Estimates from a network trained on simulations for materials that may not exist (not simulated directly).

CuGeO3 (space group R3c), interstitial O | ML-HSE06 (remark: further charges may be stable) | (+/0) charge transition level above the VBM 0.7 eV